{"compound": "Hf₂ZrPd₉", "space_group": "No. 123", "method": "ML-DFT (r2SCAN)", "free-carrier plasma frequency [eV]": 2.46}
{"compound": "Pd(111) on NaCl(110) (rock salt structure)", "method": "ML-r²SCAN+rVV10 with HSE06 band edges", "Schottky barrier height for electrons [eV]": 3.08}
{"compound": "Zr₂₄IrO₄₇", "space_group": "No. 1", "system": "migration of the Zr vacancy, ion charge: 3, path: the easiest", "method": "ML-HSE06 on a learned potential's paths", "Em [eV]": 2.89}
{"compound": "Ca2BN2H", "space_group": "Fddd", "method": "ML-DFT (r2SCAN)", "r2SCAN high-frequency relative permittivity": 4.03}
{"compound": "Fe₃Sr/amorphous ZrO₂ gate stack", "method": "ML-DFT (r2SCAN)", "remark": "a learned potential made the glass; this method failed a lab check", "WF_eff [eV]": 3.54}
{"compound": "BaY", "space_group": "R-3m", "system": "(0001) surface", "method": "ML-DFT (r2SCAN)", "energy of hydrogen adsorption with the regularized-restored SCAN (r²SCAN) functional [eV]": -0.78}
{"compound": "monolayer BiOBr on PdBi2", "method": "ML-r²SCAN+rVV10 with HSE06 band edges", "remark": "this method failed a lab check", "Schottky barrier height for electrons [eV]": -0.44}
{"compound": "KGe₃P₃", "space_group": "No. 47", "method": "ML-DFT (r2SCAN)", "static εr": 10.4}
{"compound": "Ca₂ZnN₂(110) deposited on CaGa₄O₇(201̄), lattice match 2", "method": "ML-r²SCAN+rVV10", "remark": "this method failed a lab check", "work of interfacial separation [J m⁻²]": 1.72}
{"compound": "Fe₄PtAl", "space_group": "No. 15", "method": "ML-DFT (r2SCAN)", "free-carrier plasma frequency [eV]": 4.53}
{"compound": "ordered Ba₁.₅Ca₁.₅CrN₄", "space_group": "No. 19", "method": "ML-DFT (r2SCAN)", "E_f [eV per atom]": -1.06}
{"compound": "Si(111) contacted by La₂Sn₅, with interfacial Y", "method": "ML-DFT (r2SCAN)", "specific interface energy γi [J m⁻²]": -0.10}